Estimates for ideal, clean interfaces

cubic NdHg(110)/tetragonal Ag₂ZnSnS₄(001) interface; ML-estimated r²SCAN+rVV10 (remark: this method failed a lab check: work of separation); separation work 1.66 J/m^2
Im-3m Fe(110) on Fdd2 Sr3As4(010); ML-estimated r²SCAN+rVV10 (remark: this method failed a lab check: work of separation); separation work 1.55 J/m^2